A fitted model's guesses for materials that may not exist (not calculations):

compound	theory	remark	formation energy [eV/atom]
amorphous Te59Nb41 oxide	ML-r2SCAN+rVV10	a learned potential made the glass	-1.9